Properties predicted by machine learning for possibly hypothetical materials (not simulated directly)

ML-r2SCAN gives a neutral F vacancy in Cu(NO3)F (P21/m) (F-rich) a formation enthalpy of 2.7 eV.